Machine-learning estimates, not calculations

Calculations on the P-S pair (P_Hf–S_O) in monoclinic hafnium oxide with ML-predicted HSE06 yield a binding energy (positive if they attract) (P_Hf(+1) + S_O(+4) → P_Hf–S_O(+5)) of 1.63 eV.